ML-r2SCAN+rVV10 predicts that LiSrZnAlSe4 in P4/nbm has a shear modulus of 25.2 GPa.
ML-r2SCAN meta-GGA gives Y₃RuIn₃Ge₂ in No. 189 a shear modulus of 56 GPa.
ML-r2SCAN+rVV10 predicts that SrCaAl₂Au₂ in No. 123 has a shear modulus of 28.5 GPa.
ML-r2SCAN meta-GGA predicts that Al₁₆SnSi₁₅ in No. 146 has a shear modulus of 44.5 GPa.